Properties predicted by machine learning for materials that may not exist (not calculations)

At the ML-r2SCAN level, Sc₈PSe₄S₃ (R3̄m, #166) shows an estimated band gap Eg of 0.0 eV.